(20-3) AgZnInTe3 surface [Cm]; ML-DFT-r2SCAN; surface energy per unit area: 0.31 J/m^2
K3Ta2SiAsSe15 [Aea2], T/K = 300; ML-r2SCAN+rVV10; k_L (no isotope scattering): 0.34 W m-1 K-1
La2RuAu3Ga4 [P-4m2]; ML-DFT-r2SCAN; compression modulus: 107 GPa
(101) K2NaNiCl6 surface [I4/mmm], from the bulk band edges; ML-DFT-HSE06; ionisation energy: 7.24 eV
(20-21) CoNi5Ge6Sb2Pd2 surface [P-3m1]; ML-DFT-r2SCAN; r2SCAN-calculated chlorine adsorption energy ΔE_Cl: -1.07 eV
amorphous Si62Sc24Y14 oxynitride with 21% N; ML-DFT-r2SCAN (remark: a learned potential made the glass); predicted E_g including tail states: 3.51 eV
ZrIr [Pm-3m]; ML-PBEsol+SOC; room-temperature resistivity: 32.3 μΩ cm
CsKAgCl3 [P2_1/m]; ML-r2SCAN+rVV10; effective mass (holes): 5.5 m_0
MnIBr [Pnma]; ML-r2SCAN+rVV10 (remark: without LO-TO splitting); highest-frequency Γ mode without LO–TO splitting: 197 cm-1
Ti0.79Ta0.21O2.105 glass; ML-DFT-r2SCAN (remark: a learned potential made the glass); E_form: -2.67 eV per atom
Sc4Ge3O12 [P-1], Nb(Sc), growth conditions most conducive to defect formation; ML-r2SCAN with HSE06 band edges (remark: further charges may be stable); formation energy with the Fermi level at midgap: 0.34 eV
interface between YNi3 and AlGaAs2 (001); ML-DFT-r2SCAN; γ_int: -0.23 J/m^2
Sr3Nd4O9 [R32]; ML-DFT-HSE06 (remark: 4f levels left out); predicted VBM–CBM gap: 4.71 eV
Ca3TbO4 [C2/m]; ML-DFT-r2SCAN; compression modulus: 127 GPa
V5S8 [F-43m], (110) surface; ML-DFT-r2SCAN; surface energy per unit area: 0.53 J/m^2
Sc4Ru2PdIn [R-3m]; ML-DFT-r2SCAN (remark: without LO-TO splitting); highest-frequency Γ mode without LO–TO splitting: 258 cm-1